Estimates, from a fitted model

# ML-estimated volume per atom [Å³]
orthorhombic C3Cl14H6ORu2 (space group Cmc2_1, no. 36) is 19.92
K2MgSi3Se8 is 27.5
K1 Na1 O7 S2 Sr2 is 14.79
Li2 O12 Sr1 Ta4 is 12.09
Ba2Nb6O21S2 is 14.32
Na5Gd2Si4O13F is 13.25
BaTaF7 is 14.41
N2 Ni5 Ti3 is 11.13